Machine-learning estimates, not calculations

## zincite (ZnO), Ni_i interstitial beside F on the O site
ML-predicted HSE06 results
remark: shallow levels aren't counted
+3/+2 thermodynamic level (from VBM): 0.32 eV

## C-type Sc2O3, Nb_Sc-Co_i pair
estimated HSE06 results
remark: shallow levels aren't counted
thermodynamic charge transition level (+2/+1) from the valence band: 3.82 eV

## tungstenite (WS2) (P63/mmc), nitrogen atom occupying a sulfur site beside beryllium at a tungsten site
estimated HSE06 results
association energy for Be_W(-1) + N_S(-1) → Be_W–N_S(-2): -0.32 eV

## diamond-cubic Ge, In at a site normally held by Ge with interstitial Fe as its nearest neighbour
surrogate HSE06 results
binding energy in the neutral charge state: 0.93 eV

## BeO (P63mc), interstitial bromine diffusion, wurtzite, charge +1
surrogate r2SCAN results
rate-limiting migration barrier: 1.7 eV

## ferroelectric orthorhombic HfO2, Zr on the Hf site beside substitutional O on the Hf sublattice
ML-estimated HSE06 results
remark: shallow levels aren't counted
-4/-5 ionization level above the VBM: 5.37 eV

## α-quartz SiO2, complex of Zn substituting for Si and an extra F atom between lattice sites at nearest-neighbour separation
ML-predicted HSE06 results
remark: shallow levels aren't counted
ε(0/-1) above the valence band maximum: 1.38 eV

## HfSiO4 (I41/amd), one In atom in place of a host Hf atom with Cd on the Hf sublattice as its nearest neighbour
estimated HSE06 results
remark: shallow levels aren't counted
-1/-2 level, VBM-referenced: 1.26 eV

## crystalline InGaZnO4, with Ga and Zn ordered in rows, Cd_In-In_Ga pair
surrogate HSE06 results
remark: shallow levels aren't counted
transition level below conduction band (+1/0): 2.86 eV

## zinc-blende InP, W atom occupying an In site beside S in place of one P atom
ML-HSE06 results
E_B (neutral): 0.5 eV

## hexagonal La2O3, C_O-C_i pair
ML-predicted HSE06 results
charge-neutral pair binding energy: 3.22 eV

## rutile SnO2, Cr_i interstitial beside silicon at an oxygen site
ML-predicted HSE06 results
remark: shallow levels aren't counted
location of ε(+1/0) above the valence band edge: 2.42 eV

## ZnTe (F-43m), complex of a Cu_i interstitial and a Ni atom at an interstitial site
ML-predicted HSE06 results
binding energy (positive if they attract) (Fermi level at the valence band's top): -0.42 eV

## SiC (P63mc), Ta_i in charge state +3, 4H
ML-estimated HSE06 results
migration barrier: 2.18 eV

## α-Al2O3, nearest-neighbor pair of substitutional Sb on the Al sublattice and a Ni_Al substitution
ML-predicted HSE06 results
remark: shallow levels aren't counted
-3/-4 level relative to the VBM: 7.63 eV

## Hf0.5Zr0.5O2 in hafnia's polar orthorhombic form, with Hf and Zr in alternate (001) planes, As_Zr substitution next to Ba substituting for Hf
ML-estimated HSE06 results
binding energy (positive if they attract) (between neutral defects): 3.21 eV